Estimates, from a fitted model

# ML-estimated band gap [eV]; ML-estimated static dielectric constant; ML-estimated melting point [K]; ML-estimated incompressibility [gigapascals]
Nd4AlSb0.92As0.08S9 2.22, 19, 1505, 60
Ba3Pr2(PS4)4 3.37, 11, 1288, 33.9
Ho2FeBr3O12 2.81, 10, 935, 60
RuSi0.22Ge0.78 0.17, 47, 1759, 183
Na0.7Ag0.3BiSe2 0.57, 68, 1012, 41.7
Sc2Mg2Hg2Se7 1.63, 16, 1261, 47.3
Zn6Cr2Ga4CoTe16 0.94, 13, 1108, 39.0
RbDyZnSe3 2.49, 11, 1451, 29.0
BaBiInS4 1.84, 30, 1225, 37.8
Li2Al2GeSe6 2.82, 8, 1061, 31.2
Gd0.6Sc1.4Se3 1.10, 22, 1696, 67
La0.15Y1.85SiO5 [P2_1/c] 6.65, 11, 2206, 126
SrLaAgTe2S 1.83, 15, 1476, 43.9
ZnLa2O4 4.18, 26, 1902, 116
Pb0.13Sn0.87Te 0.12, 260, 1032, 39.8
Li0.25Cs0.75F 9.54, 9, 843, 26.2
SbFeO3 1.88, 18, 1421, 96
Rb2.4Dy2Cu1.6Se5 1.78, 12, 1312, 34.3
La3PPbO8 3.88, 22, 1941, 99
Mn0.8Zn0.2O [Fm-3m] 3.31, 18, 1824, 148
Pt0.85SI0.15 [P42/mmc] 1.06, 12, 1310, 68
Bi2Te0.5S2.5 [R-3m] 0.42, 100, 1009, 40.9
GaTaTeO6 4.06, 24, 1397, 93
GeSe0.99S1.01 2.56, 7.7, 908, 17.9
RbCeGeSe4 2.08, 10, 1249, 22.7
Rb6ZnCo2S6 2.28, 7.6, 1137, 25.7
ReSeO 1.02, 18, 1706, 146
La3Si2BrO8 5.96, 13, 2020, 108
Pr2BrO2F [P4/nmm] 5.05, 14, 1808, 80
Cs4PdI6 [R-3c] 1.69, 5.9, 738, 10.6
KSmP2S5.88Se0.12 2.75, 11, 1079, 28.2
FeHSe2 0.87, 12, 833, 26.4